(0 0 1)-oriented HfNb2N2 surface in Immm, orthorhombic; ML-r2SCAN; surface formation energy 2.3 J m-2
Na10Ag3W3BrO18 in P1; ML-r2SCAN; K_0 52 GPa
glassy (Lu2O3)0.7(Bi2O3)0.3; ML-r2SCAN+rVV10 (remark: a learned potential made the glass); Young's modulus E 84 GPa
Si in Pnnm, orthorhombic, vacancy (VSi); ML-HSE06 (remark: further charges may be stable); (-1/0) charge transition level above the VBM 0.7 eV
orthorhombic PtGe2 (101)/zinc-blende BeTe (110) stack; ML-r2SCAN+rVV10 with HSE06 band edges (remark: this method failed a lab check); n-type barrier height 1.7 eV
RbTlBr3 in R-3, rhombohedral; ML-r2SCAN+rVV10; predicted E_gap 1.1 eV
Pd (001)/rock salt-structured HfN (001) interface; ML-r2SCAN+rVV10 (remark: this method failed a lab check); work of interfacial separation per unit area 4.1 J m-2
monoclinic MoO2 (100) on hexagonal CdSe (11-20); ML-r2SCAN+rVV10 (remark: this method failed a lab check); interface separation energy 0.6 J m-2